# Predictions of a model fitted to DFT for materials that may not exist (not simulated directly)

We ran ML-r2SCAN on the neutral Hf vacancy in tetragonal HfNbN<sub>2</sub> (space group #123) (hafnium-rich environment) and found that its formation energy of the unrelaxed defect is 2.97 eV.

When the neutral In vacancy in rhombohedral In<sub>8</sub>SbP<sub>7</sub> (space group #160) (indium-rich environment) is calculated with ML-r2SCAN+rVV10, the formation energy of the unrelaxed defect is 4.16 eV.

When the neutral Sr vacancy in tetragonal Sr<sub>8</sub>Ga<sub>8</sub>O<sub>23</sub> (space group #107) (strontium-rich environment) is calculated with ML-r2SCAN+U, the formation energy of the unrelaxed defect is 10.7 eV.

We ran ML-r2SCAN+rVV10 on a neutral N vacancy in In8N7P (space group F-43m) (N-rich) and found that its formation energy of the unrelaxed defect is 1.23 eV.

When a neutral B vacancy in NaBTeO5 (space group C2/c) (B-rich) is calculated with ML-r2SCAN, the formation energy of the unrelaxed defect is 11.6 eV.

When a neutral Ge vacancy in LaPdGa3Ge (space group I4mm) (Ge-rich) is calculated with ML-r2SCAN, the formation energy of the unrelaxed defect is 1.38 eV.

We ran ML-r2SCAN on the neutral Nb vacancy in orthorhombic calcium pyroniobate (space group #36) (niobium-rich environment) and found that its formation energy of the unrelaxed defect is 19.1 eV.

When the neutral Pt vacancy in tetragonal CaPt<sub>2</sub>As<sub>2</sub> (space group #139) (platinum-rich environment) is calculated with ML-r2SCAN, the formation energy of the unrelaxed defect is 0.69 eV.